At the ML model of a learned potential level, Si$_{21}$Al$_{17.9}$O$_{45.9}$N$_{15.3}$ glass shows a dens. of 2.71 g/cm³. According to ML-DFT (r2SCAN), Si$_{27.4}$B$_{15.4}$O$_{16}$N$_{41.2}$ glass (remark: a learned potential made the glass) has an ε$_{s}$ of 6.47.